Values estimated by a neural network for known or invented materials (not first-principles results)

[ML-r²SCAN+rVV10] BaMg2Sb2(0001)/K3Sb(10-11) junction (remark: this method failed a lab check): work of separation per unit area = 0.66 J/m2